Properties predicted by machine learning for possibly hypothetical materials:

Crystal	Space group	Theory	ε_2^inter(1 eV)
Ti5V5Sb7P7	P3m1	ML-DFT (r2SCAN)	32
Sc₂YZrN	P4/mmm	ML-DFT (r2SCAN)	26
Y₂CoPd₃P₄	P4mm	ML-DFT (r2SCAN)	29
SrAgAuSn₂	Imm2	ML-DFT (r2SCAN)	14
SrPt₇Si₂P₂	P-3m1	ML-DFT (r2SCAN)	26
Mn₂GeRh₂	Cmmm	ML-DFT (r2SCAN)	29
MnBeFe₂Co₂Sb₄C₆	P6₃/mmc	ML-DFT (r2SCAN)	21
Dy₆Pt₇Al₁₆	Fm-3m	ML-DFT (r2SCAN)	27
La₄CoSn₈	Pmm2	ML-DFT (r2SCAN)	30
NiRhTe4	P2/m	ML-r2SCAN+rVV10	37
AgNiCu₆	P4/mmm	ML-DFT (r2SCAN)	28
La₂Nb₂B₃	C2/m	ML-DFT (r2SCAN)	35